Estimated by a model fitted to DFT

ML-predicted HSE06 run on alpha-Al2O3 (R-3c), Zn on Al's site next to interstitial K (remark: shallow levels aren't counted) finished: transition level below conduction band (+2/+1) = 7.85 eV
ML-estimated HSE06 run on HfO₂ (Pca2₁, #29), Na(Hf)–Sc(Hf) center (remark: shallow levels aren't counted) finished: transition level below conduction band (0/-1) = 5.07 eV